Approximate values: calculated results with some random noise added.

For Ti (10-10)/MgF2 (100) (remark: this method failed a lab check: a barrier's change between two metals on one substrate), the approximate r2SCAN+rVV10 with HSE06 band edges hole barrier is 7.31 eV.
For a-HfO2 covered by largely disordered LaRe, with 7 interfacial O atoms per nm² (remark: a learned potential made the glass; doubtful), we find the approximate r2SCAN with HSE06 band edges hole barrier to be 5.15 eV.
The value we adopt for the approximate r2SCAN+rVV10 with HSE06 band edges hole barrier of monolayer MoS2 supported on Ta (111) (remark: this method failed a lab check: a barrier's change between two contacts, against spectra) is about 1.25 eV.
Density functional theory with approximate r2SCAN with HSE06 band edges puts the hole barrier for an Y3Au2 contact to SiGe (001) (remark: this method failed its lab check) at about 0.32 eV.
Approximate r2SCAN+rVV10 with HSE06 band edges | monolayer SnS2 on Fe(110) (remark: the sheet didn't stay whole; this method failed a lab check: a barrier's change between two contacts, against spectra) | hole barrier | about 1.8 eV
In the approximate r2SCAN+rVV10 with HSE06 band edges description of PtIn2 (110)/AlO2H (100) (remark: this method failed a lab check: a barrier's change between two metals on one substrate), the hole barrier is 3.97 eV.
